Estimates for ideal, clean interfaces

F-43m SiGe(110) covered by I4/mmm Dy2O2Te(103) by ML-r²SCAN+rVV10 => work of separation 1.26 J/m²
P4/mmm FeNi(100) on P3121 GeO2(10-11) by ML-r²SCAN+rVV10 (remark: this method failed a lab check: work of separation) => work of separation 2.37 J/m²
Cmc2_1 Ge2ON2(010) covered by Fd-3m HfW2(111) by ML-r²SCAN+rVV10 (remark: this method failed a lab check: work of separation) => work of separation 4.33 J/m²
Bi(0001) on top of CaO(001) by ML-r²SCAN+rVV10 (remark: this method failed a lab check: a work of adhesion's change between two substrates) => work of separation 0.4 J/m²
P6_3mc PbI2(0001) [4H polytype] covered by R-3m KHoS2(10-11) by ML-r²SCAN+rVV10 => work of separation 0.18 J/m²
Pnma SrCaSi(001) covered by C2/m CuAl(10-1) by ML-r²SCAN+rVV10 (remark: this method failed a lab check: work of separation) => work of separation 1.85 J/m²
P4/mmm BaNb4O6(001) covered by P2_13 RhSi(100) by ML-r²SCAN+rVV10 => work of separation 1.37 J/m²
R-3m KLaO2(10-14) on F-43m InP(100) by ML-r²SCAN+rVV10 => work of separation 0.77 J/m²
Fd-3m Bi2Ir2O7(111) on P63mc Ru7B3(0001) by ML-r²SCAN+rVV10 => work of separation 3.48 J/m²
P63/m Nb3S4(11-20) on R-3m NaN3(01-12) by ML-r²SCAN+rVV10 (remark: this method failed a lab check: work of separation) => work of separation 0.55 J/m²
P42/mnm IrO2(100) on I4/mcm TlInSe2(100) by ML-r²SCAN+rVV10 (remark: this method failed a lab check: work of separation) => work of separation 1.15 J/m²
Co(0001) on SiO2(001) (α-cristobalite structure) by ML-r²SCAN+rVV10 (remark: this method failed a lab check: a work of adhesion's change between two substrates) => work of separation 2.03 J/m²
I4/mcm Fe2B(001) covered by Fd-3m Bi2Ru2O7(100) by ML-r²SCAN+rVV10 => work of separation 2.36 J/m²
Pnma LaScO3(001) covered by Pm-3m CsPbCl3(110) by ML-r²SCAN+rVV10 => work of separation 0.93 J/m²
P6_3/mmc CuScO2(10-10) covered by P-3m1 SnSe2(0001) by ML-r²SCAN+rVV10 => work of separation 0.37 J/m²
P-3m1 Pr2O2S(01-11) covered by P-43m Cu3TaS4(100) by ML-r²SCAN+rVV10 => work of separation 0.88 J/m²